## C17H9Br2NO3Zn (P-1, #2)
ML-r2SCAN+rVV10 shifted to the HSE06 gap results
optical absorption edge at 1 μm⁻¹ (direct transitions only): 2.77 eV